Calculated results with some random noise added

approximate HSE06 gives interstitial O beside a Ga_Al substitution in α-Al2O3 (remark: the host may rearrange around Ga_Al–O_i(+2)) a +2/+1 charge-state transition energy above the VBM of 0.2 eV. approximate HSE06 gives Al occupying one Hf site with one C atom in place of a host O atom as its nearest neighbour in HfZrO4 (Pc) (an ordered alloy) (remark: the host may rearrange around Al_Hf–C_O(+5); Al_Hf–C_O(+5) may not be converged) an energy of the +5/+3 transition above the valence band top of 2.42 eV.